Surrogate-model predictions for possibly hypothetical materials (not calculations):

| compound | symmetry | case | functional | remark | (+/0) defect level above the top of the valence band [eV] |
|---|---|---|---|---|---|
| ordered Sb2Te0.5S2.5 | Pmn2_1 | Sm_Te | ML-r2SCAN+rVV10 with HSE06 band edges | further charges may be stable; 4f levels left out | 0.9 |